Machine-learning estimates, not calculations

{"formula": "P-6m2 NbN(10-11) on Fd-3m Si(111)", "xc": "estimated r2SCAN+rVV10", "remark": "this method failed a lab check: work of separation", "work of separation W_sep [J/m²]": 3}
{"formula": "Ni2Ge(100)/ZrGe(110) stack", "xc": "estimated r2SCAN+rVV10", "work of separation W_sep [J/m²]": 2.5}
{"formula": "Fm-3m VN(100) on Fm-3m HfN(100)", "xc": "estimated r2SCAN+rVV10", "work of separation W_sep [J/m²]": 2}
{"formula": "Fm-3m Co(111) on Fm-3m LaTe(100)", "xc": "estimated r2SCAN+rVV10", "work of separation W_sep [J/m²]": 2}
{"formula": "hexagonal BN(0001)/ThNiSn(110) stack", "xc": "estimated r2SCAN+rVV10", "work of separation W_sep [J/m²]": 0.4}
{"formula": "TaB(010)/CuS(0001) stack", "xc": "estimated r2SCAN+rVV10", "work of separation W_sep [J/m²]": 4}
{"formula": "Os(10-11)/ZrNi3(10-11) stack", "xc": "estimated r2SCAN+rVV10", "work of separation W_sep [J/m²]": 5.4}
{"formula": "Ca-terminated CaZrO3(010) with a Mg(0001) overlayer", "xc": "estimated r2SCAN+rVV10", "remark": "this method failed a lab check: a work of adhesion's change between two substrates", "work of separation W_sep [J/m²]": 0.9}
{"formula": "HoTl(110)/Mo2N(101) stack", "xc": "estimated r2SCAN+rVV10", "work of separation W_sep [J/m²]": 3.5}
{"formula": "CaF2(111)/BeO2H2(001) stack", "xc": "estimated r2SCAN+rVV10", "work of separation W_sep [J/m²]": 0.4}
{"formula": "ZnP2(001)/Ge(100) stack", "xc": "estimated r2SCAN+rVV10", "work of separation W_sep [J/m²]": 0.9}
{"formula": "RuAl(111)/Ir(111) stack", "xc": "estimated r2SCAN+rVV10", "work of separation W_sep [J/m²]": 4.8}